Estimates, from a fitted model

Columns: ML-estimated thermal conductivity k [W/(m K)]; ML-estimated Debye temperature θ_D [kelvins]; ML-estimated highest Γ-point phonon frequency [cm^-1]
PtF2: 9.1 224 466
Rb3NbS3.8Se0.2: 0.80 169 456
KP4BrO6 (space group P6/mmm): 3.16 278 1128
GdS₄Sb: 1.34 246 398
S₀.₈₈Mo₀.₁₂O₁.₉₆: 2.40 235 1259
zinc manganese telluride Zn₀.₂Mn₀.₈Te: 2.53 172 206
CuO₂SSb: 1.67 276 665
K3La2I6Br3 (space group P-3m1): 0.51 121 170
tantalum palladium oxide Ta₂PdO₆: 7.0 426 877
Ti0.44Mg0.56N: 7.5 724 718
AgInSeO: 1.10 200 454
Br₆Cl₃Rb₃Tb₂: 0.61 146 242
TmNiAs₀.₂₅Sb₀.₇₅: 2.85 323 215
cesium lithium telluride CsLi₅Te₃: 1.60 217 344
Ag₃GeP₇: 1.56 321 471
NbP0.97As0.03 (space group Fm-3m): 20.9 521 401
La4GaSbO9: 1.40 355 723
AsBr₃O: 0.89 133 770
iridium ruthenium sulfide IrRu₃S₈ (space group Immm): 15.4 485 463
Tl3Sb2I6Cl3: 0.301 115 211
EuIF6: 1.22 197 605
calcium neodymium gadolinium oxide Ca₄Nd₃GdO₁₀: 1.39 430 627
AsK₃S₄ (space group Pmn2₁): 1.17 197 437
thallium silver oxide TlAg₉O₅: 0.79 156 524
cesium hafnium telluride Cs₂HfTe₃: 0.63 113 197
AuSbY: 1.95 234 174
niobium indium antimonide NbInSb: 8.7 263 239
iron tin sulfide Fe₃Sn₂S₂: 2.07 293 369
NaLaTi₁.₉₂Re₀.₀₈O₆: 2.17 533 859
Li2S2O7: 1.93 399 1264
Ca₄.₇₁Nd₀.₂₉P₃O₁₂F (space group P6₃/m): 1.96 542 1129
iron nickel selenide Fe₀.₉₃Ni₀.₀₇Se: 2.80 215 278